TiZrOx glass (Ti:Zr = 63:37) / ML-r2SCAN with HSE06's shift (remark: a learned potential made the glass; this method failed a lab check) / predicted optical band gap (Tauc) 4.14 eV